| formula | space group | theory | plasma frequency [eV] |
|---|---|---|---|
| tetragonal Mg<sub>3</sub>Cu<sub>6</sub>Sb<sub>4</sub>As<sub>2</sub> | I4/mmm | ML-r2SCAN meta-GGA | 4.1 |